Th₅Ge₄: ML-estimated formation enthalpy = -0.77 eV/atom
Np₅Ni₂₄: ML-estimated formation enthalpy = -0.23 eV/atom